Task: estimate the ML-r2SCAN+rVV10 result for the orthorhombic Hf3AlN(021)/cubic CaSe(100) interface (remark: this method failed a lab check).
Answer: work of separation 1.11 J/m²

Task: estimate the ML-r2SCAN+rVV10 result for Fm-3m Au(111) on P6222 NbGe2(0001) (remark: this method failed a lab check).
Answer: work of separation 2.48 J/m²